Calculated results with some random noise added

formula  symmetry  system  theory  remark  result
crystalline InGaZnO4, with Ga and Zn ordered in rows  -  Al substituting for Zn with a vacancy left by a missing Zn atom as its nearest neighbour  approximate HSE06  the host may rearrange around Al_Zn–v_Zn(+2); a lower state of Al_Zn–v_Zn(+2) may be missing; the host may rearrange around v_Zn(+1); a lower state of v_Zn(+1) may be missing  pair binding energy for a Fermi level at the valence band's top -0.01 eV
monoclinic HfO2  -  Si on Hf's site next to interstitial Cu  approximate HSE06  -  transition level above valence band (0/-1) 4.18 eV
diamond-cubic Ge  Fd-3m  B occupying one Ge site as a nearest neighbour of a vacancy on the Ge sublattice  approximate HSE06  -  binding energy of the complex formed via B_Ge(-1) + v_Ge(0) + h⁺ → B_Ge–v_Ge(0) 0.18 eV
wurtzite GaN  -  vacancy-mediated Si_Ga (V_Ga partner) with charge -2  approximate r2SCAN  -  kinetic barrier to long-range diffusion (within the (0 0 1) plane) 3.06 eV
bulk 2H-WSe2  -  nearest-neighbor pair of phosphorus replacing a selenium atom and an O_Se substitution  approximate HSE06  -  pair binding energy for a Fermi level at the conduction band's bottom 0.05 eV
silicon  -  Zn atom occupying a Si site paired with interstitial F  approximate HSE06  -  E_B (neutral) 2.22 eV
ZrSiO4  I41/amd  F occupying one O site in the first coordination shell of substitutional F on the O site  approximate HSE06  F_O–F_O(0) has rearranged away from the named sites; the host may rearrange around F_O–F_O(0); the host may rearrange around F_O(-1)  pair binding energy at total charge 0 0.85 eV
3C-GaP  -  N_P substitutional defect directly beside one N atom in place of a host P atom  approximate HSE06  -  energy lowering upon pairing, N_P(0) + N_P(0) + e⁻ → N_P–N_P(-1) -0.07 eV